Estimates, from a fitted model

For each compound: ML-estimated Debye temperature θ_D [K]; ML-estimated heat of formation [eV/atom]; ML-estimated highest phonon frequency ω_max [wavenumbers]
RbTiCuO3: 321 -2.3 786
PdPb: 168 -0.36 165
K8TiAs4: 194 -0.64 308
In4CuS7: 265 -0.68 358
ScNi2As2: 326 -0.76 321
Ir0.81Co0.09Sb0.84Se: 303 -0.53 268
Cd3PdN: 228 -0.12 414
Cd3O2: 236 -1.0 443
GdCoP: 339 -1.1 347
Na4Pd3Si: 221 -0.31 359
RbCuSnTe3: 151 -0.50 200
KNi2As2: 213 -0.43 280
Cs2AgPb4Br11: 113 -1.2 160
Al10Pd2Ho: 422 -0.46 368
CaSb12Os4: 268 -0.20 234
Ag2CrS3.2Se0.8: 182 -0.35 467
Pb0.8Ge0.2: 110 0.06 134
TiGeOs2: 404 -0.50 264
CoLaO: 284 -1.9 432
K3P3H5N: 256 -0.37 2454
Ag2Os2O7: 251 -0.78 743
Sc0.44Te0.56: 249 -1.4 231
Y2FeB2Rh5: 357 -0.71 483
Nb19.7N0.7Ru5.7Ge3.9: 399 -0.38 366